These calculated values have been blurred a little, so none is exact.

Our approximate DFT-HSE06 estimate of the binding energy (neutral defects, positive means attraction) for an Al–vacancy defect pair (Al_Si–V_O) in HfSiO4 (I4_1/amd) is about 3.1 eV.
This section concerns N migration by the vacancy mechanism in Al2O3 (C2/m, θ-phase, on O's site, paired with a vacancy of O, charge -1) (remark: At the highest saddle the closed shell isn't the lowest electronic state), whose ΔE_m ([0 1 0] direction) in approximate DFT-HSE06 is 4.68 eV.
Result for In0.75Ga0.25As/In0.125Al0.875As0.5625Sb0.4375 on Al0.5Ga0.5Sb(001), approximate HSE06 + spin-orbit coupling level, ΔE_c (In0.125Al0.875As0.5625Sb0.4375 relative to In0.75Ga0.25As): about 1.10 eV.
In approximate DFT-HSE06, the (+1/-2) transition level above the valence band associated with Ga on Hf's site next to N on O's site in HfZrO4 (Pc, an ordered alloy) is about 2.3 eV.
For reference, the approximate DFT-r2SCAN binding energy (Ca_Zr′′ + N_O^{••} ⇌ (Ca_Zr-N_O)^{×}, positive means attraction) for a Ca–N defect pair (Ca_Zr–N_O) in m-ZrO2 (remark: the host may rearrange around Ca_Zr–N_O(0)) is about 1.60 eV.
Result for a F–Mg defect pair (F_O–Mg_Zr) in monoclinic ZrO2 (P2_1/c) (remark: the host may rearrange around F_O–Mg_Zr(+1)), approximate DFT-HSE06 level, metastable (+1/0) donor level below the conduction band: 3.8 eV.
This section concerns a LaSi contact to Ga2AsP(001) (remark: this method failed a lab check: a barrier's change between two contacts on one III–V crystal; this method failed a lab check: a barrier's change between two nitrides or other such compounds on Si or Ge), whose hole Schottky barrier in approximate r2SCAN with HSE06 band edges is about 1.37 eV.
In the approximate r2SCAN (Ansatz, relaxing) description of the (10-11) ruthenium grain boundary containing an interstitial carbon impurity in cavity 1, the GB segregation energy E_seg per defect is about -0.39 eV.
If you need the lowest obtained energy ΔE_min at 4.36 Å defect spacing and charge +1, measured from the closest-pair configuration for Ge on Si's site next to P on Si's site in 4H-SiC (P63mc), approximate DFT-r2SCAN gives about 0.04 eV.
With approximate DFT-r2SCAN, the binding energy (La_Hf′ + W_Hf^{•} ⇌ (La_Hf-W_Hf)^{×}, positive means attraction) for La on Hf's site next to W on Hf's site in HfZrO4 (Pc, an ordered alloy) is about 0.1 eV.
According to approximate DFT-r2SCAN, the dopant energy difference (Si0.75Ge0.25 interior minus Si interior) for indium substituted for germanium or silicon at the interface of Si0.75Ge0.25 grown on Si(001) (incorporated dose: 1.69x10^14 at/cm2) (remark: the alloy is an ordered stand-in) equals about -0.20 eV.
If you need the ΔE_m ([0 0 1] direction) for Zr migration by the interstitial mechanism in GeO2 (P3121, α-quartz, charge +2) (remark: At the highest saddle the closed shell isn't the lowest electronic state), approximate DFT-r2SCAN gives about 1.8 eV.
Within the approximate r2SCAN+rVV10 with HSE06 band edges approximation, the ΔE_v (MoSi2N4 relative to AlOCl) for the 2D heterostructure AlOCl/MoSi2N4 (remark: this method failed a lab check: barrier for holes) takes the value 3.4 eV.
Going by approximate DFT-r2SCAN, the interface segregation energy E_seg with respect to bulk Si for the lithium interstitial defect at the interface formed by Si0.5Ge0.5 on the (001) face of silicon (incorporated dose: 0.84x10^14 at/cm2) (remark: the alloy is an ordered stand-in) should be about -0.11 eV.
Next is P substituting for N at the In0.25Ga0.75N/GaN(0001) heterointerface (incorporated dose: 2.85x10^14 at/cm2), where approximate DFT-HSE06 puts the segregation energy from bulk In0.25Ga0.75N at -0.09 eV.
